Surrogate-model predictions

4H-SiC, complex of a Be atom occupying a Si site and a K atom at an interstitial site; surrogate HSE06 (remark: shallow levels aren't counted); energy of the 0/-1 transition above the valence band top: 0.61 eV
monoclinic ZrO2 in P21/c, nearest-neighbour pair of the Ta_Zr substitutional defect and Al substituting for Zr; surrogate HSE06 (remark: shallow levels aren't counted); 0/-1 level, VBM-referenced: 4.82 eV